Surrogate-model predictions

estimated HSE06 run on β-Ga2O3, O interstitial beside N at an O site (remark: shallow levels aren't counted) finished: transition level for +2/+1 relative to the VBM = 1.83 eV